Machine-learning estimates, not calculations

Task: estimate the ML-estimated r²SCAN+rVV10 result for a cubic V₃Sb (111)/tetragonal NbP (101) junction.
Answer: work of separation 4.09 J/m2

Task: estimate the ML-estimated r²SCAN+rVV10 result for a hexagonal Cd (0001)/pyrite-type PdSb₂ (111) junction.
Answer: work of separation 1.76 J/m2

Q: What does ML-estimated r²SCAN+rVV10 give for a tetragonal BaSe₃ (001)/rhombohedral BaGeF₆ (011̄2) junction?
A: The work of separation is 0.56 J/m2.

Q: What does ML-estimated r²SCAN+rVV10 give for a cubic ScAl₃ (100)/chalcopyrite CuAlTe₂ (001) junction (remark: this method failed a lab check: work of separation)?
A: The work of separation is 1.5 J/m2.

Task: estimate the ML-estimated r²SCAN+rVV10 result for a tetragonal YB₄ (100)/hexagonal CaAgP (101̄0) junction (remark: this method failed a lab check: work of separation).
Answer: work of separation 3.31 J/m2

Task: estimate the ML-estimated r²SCAN+rVV10 result for a cubic V₃Sb (110)/cubic YSe (100) junction.
Answer: work of separation 2.53 J/m2

Task: estimate the ML-estimated r²SCAN+rVV10 result for a hexagonal WC (101̄1)/cubic LaH₂ (111) junction.
Answer: work of separation 2.51 J/m2

Task: estimate the ML-estimated r²SCAN+rVV10 result for Pm-3m ThTe(110) on Pm-3m KZnF3(100) (remark: this method failed a lab check: work of separation).
Answer: work of separation 1.36 J/m2

Task: estimate the ML-estimated r²SCAN+rVV10 result for a cubic BeS (110)/monoclinic LaNbO₄ (110) junction.
Answer: work of separation 0.85 J/m2

Q: What does ML-estimated r²SCAN+rVV10 give for Pnnm NiSb2(101) on Pm-3m ScAl3(100)?
A: The work of separation is 1.81 J/m2.

Q: What does ML-estimated r²SCAN+rVV10 give for a δ-Ni₂Si (001)/cubic LaNi₂ (110) junction?
A: The work of separation is 4.01 J/m2.

Q: What does ML-estimated r²SCAN+rVV10 give for a B2 TiRe (100)/cubic CoGa (110) junction?
A: The work of separation is 4.33 J/m2.

Q: What does ML-estimated r²SCAN+rVV10 give for I41md TaAs(001) on Cmcm ZrSi2(010)?
A: The work of separation is 4.01 J/m2.

Q: What does ML-estimated r²SCAN+rVV10 give for a cubic YH₂ (110)/TaN (101̄1) [P6̄m2] junction?
A: The work of separation is 3.04 J/m2.

Q: What does ML-estimated r²SCAN+rVV10 give for Zn(0001) on RuO2(100) (rutile structure) (remark: this method has passed no lab check, and failed one on pairs that react)?
A: The work of separation is 1.63 J/m2.

Task: estimate the ML-estimated r²SCAN+rVV10 result for an orthorhombic PtGe₂ (110)/orthorhombic NbB (001) junction.
Answer: work of separation 3.09 J/m2

Q: What does ML-estimated r²SCAN+rVV10 give for a cubic CoAl (100)/SiO₂ (101) [P4₁2₁2] junction (remark: this method failed a lab check: work of separation)?
A: The work of separation is 2.76 J/m2.

Q: What does ML-estimated r²SCAN+rVV10 give for a zinc-blende ZnTe (110)/cubic SiGe (110) junction?
A: The work of separation is 1.1 J/m2.

Task: estimate the ML-estimated r²SCAN+rVV10 result for an α-GaGeTe (0001)/β-YSF (0001) junction.
Answer: work of separation 0.33 J/m2

Q: What does ML-estimated r²SCAN+rVV10 give for a kagome CoSn (101̄0)/ε-GaSe (0001) junction (remark: this method failed a lab check: work of separation)?
A: The work of separation is 0.63 J/m2.

Task: estimate the ML-estimated r²SCAN+rVV10 result for P63/mmc Pr(0001) on R-3c CaCO3(0001) (remark: this method failed a lab check: work of separation).
Answer: work of separation 0.97 J/m2

Q: What does ML-estimated r²SCAN+rVV10 give for a trigonal Ag₂F (101̄0)/α-Ge₃N₄ (101̄0) junction (remark: this method failed a lab check: work of separation)?
A: The work of separation is 1.83 J/m2.

Task: estimate the ML-estimated r²SCAN+rVV10 result for an orthorhombic Cu₂GeTe₃ (121)/cubic CoSi (110) junction.
Answer: work of separation 1.38 J/m2

Task: estimate the ML-estimated r²SCAN+rVV10 result for Pmmn Cu3Sn(021) on Pnma Cr3C2(100).
Answer: work of separation 3.15 J/m2

Q: What does ML-estimated r²SCAN+rVV10 give for a cubic InP (111)A/cubic ZnSe (111)B junction?
A: The work of separation is 1.76 J/m2.

Task: estimate the ML-estimated r²SCAN+rVV10 result for Os (0001) on top of LiYF₄ (101) (remark: this method failed a lab check: a work of adhesion's change between two substrates).
Answer: work of separation 0.64 J/m2

Q: What does ML-estimated r²SCAN+rVV10 give for R-3m MoB2(10-11) on R-3m PtCoO2(01-12)?
A: The work of separation is 3.25 J/m2.

Task: estimate the ML-estimated r²SCAN+rVV10 result for P-6m2 TaN(10-10) on P6/mmm TaB2(10-11).
Answer: work of separation 1.93 J/m2

Q: What does ML-estimated r²SCAN+rVV10 give for a L12 ThRh₃ (100)/cubic VN (100) junction?
A: The work of separation is 3.64 J/m2.

Q: What does ML-estimated r²SCAN+rVV10 give for a hexagonal LaGa₂ (101̄2)/L10 NbIr (101) junction?
A: The work of separation is 2.73 J/m2.

Task: estimate the ML-estimated r²SCAN+rVV10 result for a cubic FeCo (110)/hexagonal ZrNi₃ (101̄0) junction.
Answer: work of separation 4.3 J/m2

Q: What does ML-estimated r²SCAN+rVV10 give for a trigonal NiTe₂ (0001)/hexagonal Zr₅Ge₃ (101̄0) junction?
A: The work of separation is 2.42 J/m2.